Surrogate-model predictions

1. I4/mcm CoSn2(100) on F-43m TmNiSb(110): ML-estimated r2SCAN+rVV10 (remark: this method failed a lab check: work of separation) work of separation 1.65 J/m²
2. film of CoGa (111) on Si (111): ML-estimated r2SCAN+rVV10 (remark: this method failed a lab check: work of separation) work of separation 4.56 J/m²
3. film of TiN (100) on Bi2Se3 (0001): ML-estimated r2SCAN+rVV10 (remark: this method failed a lab check: work of separation) work of separation 0.65 J/m²
4. film of Pd3Sn (100) on Pt (100): ML-estimated r2SCAN+rVV10 work of separation 4.46 J/m²